{"formula": "tetragonal Cu2HgGeS4(110)/orthorhombic Si2CN4(100)", "xc": "ML-r2SCAN+rVV10 with HSE06 band edges", "valence offset (film less substrate) [eV]": 1.4}
{"formula": "Ibam Ba2ZnSb2(010) on Fm-3m SnF3(100)", "xc": "ML-r2SCAN+rVV10 with HSE06 band edges", "valence offset (film less substrate) [eV]": 3.3}
{"formula": "cubic PtP2(110)/brownmillerite Ca2Al2O5(110)", "xc": "ML-r2SCAN+rVV10 with HSE06 band edges", "valence offset (film less substrate) [eV]": 1.2}
{"formula": "R3m KBrO3(11-20) on R-3c IrF3(10-11)", "xc": "ML-r2SCAN+rVV10 with HSE06 band edges", "valence offset (film less substrate) [eV]": -1.5}